Rough figures, taken from calculations and perturbed at random

Crystal	Case	Functional	Remark	Transition level above valence band (-2/-4) [eV]
monoclinic HfO2	Mg atom occupying a Hf site beside Mg replacing a Hf atom	approximate HSE06	Mg_Hf–Mg_Hf(-4) may not be converged	2.41